Surrogate-model predictions

{"formula": "GaAs", "sg": "F-43m", "case": "Br migration by the interstitial mechanism, zinc-blende, charge +3", "xc": "ML-r2SCAN", "migration barrier [eV]": 1.58}
{"formula": "BeO", "sg": "P63mc", "case": "vacancy-assisted diffusion of substitutional Cl on O sites, wurtzite, q = +1", "xc": "ML-r2SCAN", "migration barrier [eV]": 5.11}
{"formula": "LaAlO3", "sg": "R-3c", "case": "Mn interstitial migration, rhombohedral, q = +3", "xc": "surrogate HSE06", "migration barrier [eV]": 1.52}
{"formula": "ZnO", "sg": "P63mc", "case": "F migration by the interstitial mechanism, wurtzite, charge +1", "xc": "ML-estimated r2SCAN", "migration barrier [eV]": 1.36}
{"formula": "GeO2", "sg": "P42/mnm", "case": "vacancy-assisted diffusion of substitutional Lu on Ge sites, rutile, q = -5", "xc": "ML-estimated r2SCAN", "migration barrier [eV]": 2.71}
{"formula": "Y2O3", "sg": "Ia-3", "case": "vacancy-assisted diffusion of substitutional Mn on Y sites, bixbyite, q = -2", "xc": "ML-estimated r2SCAN", "migration barrier [eV]": 2.52}
{"formula": "InP", "sg": "F-43m", "case": "Ni interstitial migration, zinc-blende, q = 0", "xc": "estimated r2SCAN", "migration barrier [eV]": 0.76}
{"formula": "In2O3", "sg": "Ia-3", "case": "H interstitial migration, bixbyite, q = -1", "xc": "estimated r2SCAN", "migration barrier [eV]": 1.45}
{"formula": "C", "sg": "Fd-3m", "case": "Al interstitial migration, diamond-cubic, q = -1", "xc": "surrogate r2SCAN", "migration barrier [eV]": 3.47}
{"formula": "TiO2", "sg": "P42/mnm", "case": "Fe interstitial migration, rutile, q = +1", "xc": "ML-predicted r2SCAN", "migration barrier [eV]": 0.64}
{"formula": "SnO", "sg": "P4/nmm", "case": "Mn interstitial migration, tetragonal, q = +2", "xc": "estimated HSE06", "migration barrier [eV]": 0.59}
{"formula": "Si", "sg": "Fd-3m", "case": "Co migration by the vacancy mechanism, diamond-cubic, on Si's site, paired with a vacancy of Si, charge +1", "xc": "ML-predicted r2SCAN", "migration barrier [eV]": 1.37}
{"formula": "CaF2", "sg": "Fm-3m", "case": "Sc migration by the interstitial mechanism, fluorite-type, charge +3", "xc": "ML-estimated r2SCAN", "migration barrier [eV]": 2.62}
{"formula": "ordered Hf0.5Zr0.5O2", "sg": "Pc", "case": "As interstitial migration, ordered ferroelectric, q = +3", "xc": "ML-estimated HSE06", "migration barrier [eV]": 2.19}
{"formula": "Si3N4", "sg": "P63/m", "case": "Ga migration by the vacancy mechanism, β-phase, on N's site, paired with a vacancy of N, charge -1", "xc": "ML-predicted r2SCAN", "migration barrier [eV]": 4.71}
{"formula": "ordered In0.5Ga0.5As", "sg": "P-4m2", "case": "vacancy-assisted diffusion of substitutional I on As sites, ordered zinc-blende, q = +3", "xc": "ML-predicted HSE06", "migration barrier [eV]": 2.44}
{"formula": "SiC", "sg": "F-43m", "case": "vacancy-assisted diffusion of substitutional Mo on Si sites, 3C, q = +3", "xc": "estimated HSE06", "migration barrier [eV]": 6.02}
{"formula": "ZrSiO4", "sg": "I41/amd", "case": "S migration by the interstitial mechanism, zircon-type, charge 0", "xc": "estimated r2SCAN", "migration barrier [eV]": 0.37}
{"formula": "ZnS", "sg": "F-43m", "case": "Pt migration by the interstitial mechanism, zinc-blende, charge 0", "xc": "ML-estimated HSE06", "migration barrier [eV]": 0.81}
{"formula": "CoSi2", "sg": "Fm-3m", "case": "vacancy-assisted diffusion of substitutional Al on Si sites, fluorite-type", "xc": "ML-r2SCAN", "migration barrier [eV]": 1.94}
{"formula": "BAs", "sg": "F-43m", "case": "Hf migration by the interstitial mechanism, zinc-blende, charge +2", "xc": "ML-estimated r2SCAN", "migration barrier [eV]": 2.46}
{"formula": "ZrO2", "sg": "P21/c", "case": "Al migration by the interstitial mechanism, monoclinic, charge +1", "xc": "ML-r2SCAN", "migration barrier [eV]": 2.46}
{"formula": "Al2O3", "sg": "C2/m", "case": "Re interstitial migration, θ-phase, q = 0", "xc": "surrogate r2SCAN", "migration barrier [eV]": 0.6}
{"formula": "HfSiO4", "sg": "I41/amd", "case": "Ar migration by the interstitial mechanism, zircon-type, charge 0", "xc": "estimated r2SCAN", "migration barrier [eV]": 0.17}
{"formula": "CdTe", "sg": "F-43m", "case": "W interstitial migration, zinc-blende, q = +3", "xc": "ML-predicted r2SCAN", "migration barrier [eV]": 1.24}
{"formula": "TiC", "sg": "Fm-3m", "case": "vacancy-assisted diffusion of substitutional Re on C sites, rock-salt", "xc": "surrogate r2SCAN", "migration barrier [eV]": 4.69}
{"formula": "GaN", "sg": "P63mc", "case": "Cr migration by the interstitial mechanism, wurtzite, charge +1", "xc": "surrogate HSE06", "migration barrier [eV]": 1.53}
{"formula": "Ga2O3", "sg": "C2/m", "case": "Cd migration by the vacancy mechanism, β-phase, on Ga's site, paired with a vacancy of Ga, charge -4", "xc": "estimated r2SCAN", "migration barrier [eV]": 2.09}
{"formula": "AlN", "sg": "P63mc", "case": "Y interstitial migration, wurtzite, q = +3", "xc": "surrogate HSE06", "migration barrier [eV]": 1.65}
{"formula": "InGaZnO4", "sg": "P2/m", "case": "Te interstitial migration, ordered crystalline, q = +4", "xc": "surrogate r2SCAN", "migration barrier [eV]": 1.82}
{"formula": "YOF", "sg": "R-3m", "case": "Na interstitial migration, rhombohedral, q = +1", "xc": "ML-HSE06", "migration barrier [eV]": 1.7}
{"formula": "ZnTe", "sg": "F-43m", "case": "Fe interstitial migration, zinc-blende, q = +1", "xc": "ML-estimated HSE06", "migration barrier [eV]": 0.41}